Surrogate-model predictions

{"formula": "MgO", "case": "Ge on Mg moving with a neighbouring V_Mg in charge state 0, rock-salt", "xc": "ML-predicted r2SCAN", "migration barrier [eV]": 2.55}
{"formula": "YOF", "sg": "R-3m", "case": "P hopping via vacancies, rhombohedral, on Y's site, paired with a vacancy of Y, charge -1", "xc": "ML-r2SCAN", "energy barrier for diffusion (excluding formation) [eV]": 3.23}
{"formula": "Sc2O3", "case": "vacancy-mediated Y_Sc (V_Sc partner), q = -3, bixbyite", "xc": "surrogate r2SCAN", "migration barrier [eV]": 2.76}
{"formula": "BeO", "case": "mobile interstitial W carrying total charge 0, wurtzite", "xc": "ML-r2SCAN", "energy barrier for diffusion (excluding formation) [eV]": 1.97}
{"formula": "SrTiO3", "sg": "I4/mcm", "case": "As migration by the vacancy mechanism, tetragonal, on O's site, paired with a vacancy of O, charge +1", "xc": "ML-HSE06", "long-range migration barrier [eV]": 1.41}
{"formula": "3C-SiC", "case": "Cl_C-V_C pair, q = +3", "xc": "estimated r2SCAN", "long-range migration barrier [eV]": 5.06}
{"formula": "zinc-blende ZnTe", "case": "Au on interstitial sites with charge +1", "xc": "ML-predicted HSE06", "rate-limiting migration barrier [eV]": 0.38}
{"formula": "wurtzite GaN", "case": "Zn interstitial [0]", "xc": "surrogate r2SCAN", "rate-limiting migration barrier [eV]": 0.84}
{"formula": "ZrO2", "case": "+3 state of mobile interstitial Mo, monoclinic", "xc": "ML-HSE06", "activation energy for migration [eV]": 2.52}
{"formula": "zinc-blende AlAs", "case": "substitutional I on the As sublattice diffusing with a As vacancy carrying total charge -1", "xc": "surrogate r2SCAN", "migration barrier [eV]": 3.33}
{"formula": "CoSi2", "case": "La on the Si site paired with a Si vacancy, fluorite-type", "xc": "ML-predicted r2SCAN", "kinetic barrier to long-range diffusion [eV]": 2.46}
{"formula": "GaP", "case": "Sr(i)^+2, zinc-blende", "xc": "surrogate r2SCAN", "hopping barrier for long-range diffusion [eV]": 1.45}
{"formula": "HfO2", "case": "Fe atom at an interstitial site in charge state 0, monoclinic", "xc": "ML-estimated r2SCAN", "energy barrier for diffusion (excluding formation) [eV]": 2.33}
{"formula": "C", "sg": "Fd-3m", "case": "+2 state of substitutional Cd on the C sublattice diffusing with a C vacancy, diamond-cubic", "xc": "ML-predicted r2SCAN", "energy barrier for diffusion (excluding formation) [eV]": 8.58}
{"formula": "CdTe", "sg": "F-43m", "case": "interstitial bromine diffusion, zinc-blende, charge +1", "xc": "surrogate HSE06", "long-range migration barrier [eV]": 0.88}
{"formula": "Si", "case": "As_Si–V_Si pair with charge -2, diamond-cubic", "xc": "estimated r2SCAN", "migration barrier [eV]": 1.15}
{"formula": "bulk 2H-WSe2", "case": "diffusing Sb interstitials, q = 0", "xc": "estimated HSE06", "migration barrier [eV]": 0.93}
{"formula": "Y3Al5O12", "sg": "Ia-3d", "case": "interstitially diffusing W in the 0 charge state, garnet", "xc": "surrogate HSE06", "migration barrier [eV]": 1.26}
{"formula": "HfSiO4", "case": "I on O moving with a neighbouring V_O with charge +3, zircon-type", "xc": "estimated r2SCAN", "kinetic barrier to long-range diffusion [eV]": 3.45}
{"formula": "GaSb", "sg": "F-43m", "case": "P migration by the interstitial mechanism, zinc-blende, charge +1", "xc": "surrogate HSE06", "energy barrier for diffusion (excluding formation) [eV]": 0.54}
{"formula": "InGaAs2", "sg": "P-4m2", "case": "interstitial ruthenium diffusion, ordered zinc-blende, charge +4", "xc": "ML-estimated HSE06", "hopping barrier for long-range diffusion [eV]": 1.5}
{"formula": "GeO2", "sg": "P3121", "case": "C interstitial in charge state -2, α-quartz", "xc": "ML-estimated HSE06", "rate-limiting migration barrier [eV]": 2.01}
{"formula": "ZnS", "sg": "F-43m", "case": "Pt atom at an interstitial site [+1], zinc-blende", "xc": "ML-estimated HSE06", "hopping barrier for long-range diffusion [eV]": 0.48}
{"formula": "zinc-blende InP", "case": "Ni interstitial, q = +1", "xc": "estimated r2SCAN", "migration barrier [eV]": 0.54}